amorphous Sn36Ti25W24Zn15 oxide
functional: ML-r²SCAN with HSE06's shift
remark: a learned potential made the glass; this method failed a lab check
estimated optical band gap (Tauc): 3.9 eV

non-crystalline Nb2O5–B2O3–SiO2–HfO2 (56.3 mol% Nb2O5, 11.8 mol% B2O3, 21.8 mol% SiO2, 10.1 mol% HfO2)
functional: ML-r²SCAN with HSE06's shift
remark: a learned potential made the glass; this method failed a lab check
estimated optical band gap (Tauc): 4.3 eV

non-crystalline Y2O3–SiO2–Al2O3 (36.4 mol% Y2O3, 45 mol% SiO2, 18.6 mol% Al2O3)
functional: ML-r²SCAN with HSE06's shift
remark: a learned potential made the glass; this method failed a lab check
estimated optical band gap (Tauc): 6.1 eV

non-crystalline Zr0.46Y0.33Hf0.21O0.73N0.73
functional: ML-r²SCAN with HSE06's shift
remark: a learned potential made the glass; this method failed a lab check
estimated optical band gap (Tauc): 3.1 eV